Neural-network predictions for materials that may not exist

compound	space group	system	theory	remark	acceptor ionization energy (0/-1) [eV]
TlBiTiO4	P21/c	N on O's site	ML-hybrid DFT (HSE06)	further charges may be stable	0.87